Approximate values from a learned model for materials that may not exist

## K2O(111) deposited on InN(0001)A
ML-r²SCAN+rVV10 with HSE06 band edges results
valence band discontinuity ΔEv (positive if higher in K2O): -0.64 eV

## cubic C(110) deposited on AlP(110), lattice match 2
ML-r²SCAN+rVV10 with HSE06 band edges results
valence band discontinuity ΔEv (positive if higher in C): 0.69 eV

## Fm-3m SrSe(100) on Pnma SrCaGe(001)
ML-r²SCAN+rVV10 with HSE06 band edges results
valence band discontinuity ΔEv (positive if higher in SrSe): -2.50 eV

## Fm-3m RbF(100) on F-43m BP(110)
ML-r²SCAN+rVV10 with HSE06 band edges results
valence band discontinuity ΔEv (positive if higher in RbF): -1.38 eV